Machine-learning estimates, not calculations

We ran estimated r2SCAN+rVV10 on the monoclinic CuAl(10-1)/CaCu5-type YCo5(0001) interface and found that its W_sep is 3.87 J/m^2.